Estimates for ideal, clean interfaces

formula  functional  remark  work of separation [J/m²]
orthorhombic AlGaN2(010) [wurtzite (10-10)] on top of orthorhombic Sr2Si(100)  surrogate r2SCAN+rVV10  -  1.54
cubic Sc3InN(111) on top of rhombohedral Ge4As2Te7(0001)  surrogate r2SCAN+rVV10  this method failed a lab check: work of separation  1.59
orthorhombic IrSi(010) on top of tetragonal V3B2(110)  surrogate r2SCAN+rVV10  -  4.93
hexagonal LaCu2(0001) on top of 3C-Ag(111)  surrogate r2SCAN+rVV10  -  2.17
cubic YIr2(110) on top of rhombohedral perovskite LaCuO3(10-14)  surrogate r2SCAN+rVV10  -  3.98
Pm-3m HoHg(110) on Pm-3m YPt3(110)  surrogate r2SCAN+rVV10  -  3.87
orthorhombic Cu2SnTe3(010) on top of hexagonal Ti(0001)  surrogate r2SCAN+rVV10  -  2.35
tetragonal CdAs2(100) on top of orthorhombic FeP2(010)  surrogate r2SCAN+rVV10  -  1.03
C2/m Nb6C5(11-1) on P63/mmc Lu(10-10)  surrogate r2SCAN+rVV10  -  4.14
Pm-3m TmAu(110) on Fm-3m YN(100)  surrogate r2SCAN+rVV10  this method failed a lab check: work of separation  1.61
Pa-3 PdAs2(100) on Fd-3m Si(100)  surrogate r2SCAN+rVV10  this method failed a lab check: work of separation  1.84
Fd-3m YNi2(111) on P6/mmm ScB2(10-11)  surrogate r2SCAN+rVV10  -  3.22
P-6m2 MoC(10-10) on I-42m Ag2ZnSnS4(103)  surrogate r2SCAN+rVV10  this method failed a lab check: work of separation  1.6
body-centered cubic Mo(100) on top of tetragonal BaS3(001)  surrogate r2SCAN+rVV10  this method failed a lab check: work of separation  3.44
orthorhombic CuSe2(101) on top of orthorhombic CaSnO3(010)  surrogate r2SCAN+rVV10  this method failed a lab check: work of separation  0.56
Pnma Ni2Ge(100) on C2/m Ca3V2O8(100)  surrogate r2SCAN+rVV10  this method failed a lab check: work of separation  0.97